Estimated by a model fitted to DFT

ML-predicted HSE06 hybrid DFT run on polar orthorhombic hafnium oxide, vanadium interstitial migration, charge state 0 finished: migration barrier = 2.3 eV
ML-r2SCAN run on SiC [F-43m], Ti_Si–V_Si complex in the +1 charge state, 3C finished: long-range migration barrier = 5.66 eV
ML-HSE06 run on C-type Sc2O3, Sn on Sc's site next to Ta on Sc's site finished: binding energy (positive if they attract) (Sn_Sc(-1) + Ta_Sc(0) → Sn_Sc–Ta_Sc(-1)) = 0.35 eV
surrogate HSE06 run on cubic In2O3, La_In-V_O complex finished: binding energy (Fermi level at the conduction band's bottom) = 0.01 eV
estimated HSE06 run on α-Al2O3, C in place of one O atom next to S at an O site (remark: shallow levels aren't counted) finished: +3/+2 thermodynamic level (from VBM) = 1.93 eV
ML-predicted HSE06 run on crystalline InGaZnO4, with Ga and Zn ordered in rows, Cd_Ga substitution next to a Re atom occupying an In site finished: complex binding energy with E_F at the conduction band's bottom = 0.38 eV
estimated HSE06 run on silicon, Se on Si's site next to interstitial H finished: binding energy for Se_Si(0) + H_i(+1) → Se_Si–H_i(+1) = 1.77 eV
surrogate HSE06 run on Hf0.5Zr0.5O2 in hafnia's polar orthorhombic form, with Hf and Zr in alternate (001) planes, Cu_Zr-Ta_Hf pair (remark: shallow levels aren't counted) finished: (-2/-3) level measured from the valence band maximum = 5.13 eV